## amorphous Na0.58Ta0.42O1.34
ML-r²SCAN results
remark: a learned potential made the glass
zero-frequency dielectric constant: 12.0